# Properties predicted by machine learning for known or invented materials

Q: What does ML-DFT-r2SCAN give for orthorhombic LaIrSb₂ in Cmmm, orthorhombic?
A: The intrinsic resistivity at 300 K is 53 uOhm cm.

Q: What does ML-HSE06 with spin–orbit coupling give for the AlAs₁₋ₓSbₓ (x = 0.0625)/Al₀.₂₅Ga₀.₇₅As₀.₅₆₂₅Sb₀.₄₃₇₅ interface, (001) orientation, at the in-plane lattice constant of InP (remark: this method failed a lab check)?
A: The valence band discontinuity ΔE_v (positive if higher in AlAs₀.₉₃₇₅Sb₀.₀₆₂₅) is -0.59 eV.

Task: estimate the ML-r²SCAN+rVV10 with HSE06 band edges result for single-layer SnS on an Ir(110) electrode (remark: this method failed a lab check).
Answer: electron barrier height 0.72 eV

Q: What does an ML model of a dielectric-dependent hybrid with spin–orbit coupling give for the KₓNa₁₋ₓTaO₃ (x = 0.5)/AgNbO₃ interface, (001) orientation, at the in-plane lattice constant of K₀.₅Ag₀.₅Ta₀.₇₅Sb₀.₂₅O₃ (remark: this method failed a lab check)?
A: The valence band discontinuity ΔE_v (positive if higher in K₀.₅Na₀.₅TaO₃) is -0.89 eV.